Estimated by a model fitted to DFT

* AgScO2(11-20)/trigonal SiO2(10-10) interface: ML-estimated r²SCAN+rVV10 work of separation 2.4 J/m²
* SrTl(100)/BaPd(010) interface: ML-estimated r²SCAN+rVV10 work of separation 1.2 J/m²
* MgGeN2(100)/GaF3(01-12) interface: ML-estimated r²SCAN+rVV10 work of separation 1.6 J/m²
* Hf(0001)/Pd4Se(001) interface: ML-estimated r²SCAN+rVV10 work of separation 5 J/m²
* RuB2(100)/Mg(0001) interface: ML-estimated r²SCAN+rVV10 work of separation 2.4 J/m²
* PbF4(001)/BaSnO3(100) interface: ML-estimated r²SCAN+rVV10 work of separation 1.1 J/m²
* ZrPtGe(001)/GeS2(001) interface: ML-estimated r²SCAN+rVV10 (remark: this method failed a lab check: work of separation) work of separation 1.1 J/m²
* Ir(111)/Sn-terminated Zr2SnC(0001) stack: ML-estimated r²SCAN+rVV10 (remark: this method has passed no lab check, and failed one on pairs that react) work of separation 3.8 J/m²
* Ca(001)/C-terminated W2C(110) stack: ML-estimated r²SCAN+rVV10 (remark: this method has passed no lab check, and failed one on pairs that react) work of separation 2.6 J/m²
* Hf3Ge2(110)/MgI2(0001) interface: ML-estimated r²SCAN+rVV10 (remark: this method failed a lab check: work of separation) work of separation 0.3 J/m²
* Rb2ZnCl4(010)/KTbS2(10-11) interface: ML-estimated r²SCAN+rVV10 work of separation 0.4 J/m²
* SrN2O6(110)/Cu2HgGeS4(110) interface: ML-estimated r²SCAN+rVV10 work of separation 0.3 J/m²